Machine-learning estimates, not calculations

Compound  System  Method  Remark  Result
monoclinic HfO2  nearest-neighbour pair of interstitial Mn and an extra Cu atom between lattice sites  ML-HSE06  shallow levels aren't counted  (+5/+4) level measured from the valence band maximum 1.49 eV
3C-SiC  substitutional Sn on the Si site directly beside the H interstitial  ML-estimated HSE06  shallow levels aren't counted  transition level below conduction band (+1/-1) 0.45 eV